Machine-learning estimates, not calculations

4H-SiC [P63mc], As on C's site next to interstitial F by ML-estimated HSE06 (remark: shallow levels aren't counted) → transition level above valence band (+2/0) 0.44 eV
monoclinic HfO2 [P2_1/c, monoclinic], complex formed by Be incorporated on the Hf sublattice and W incorporated on the Hf sublattice by ML-predicted HSE06 (remark: shallow levels aren't counted) → transition level above valence band (+2/0) 0.95 eV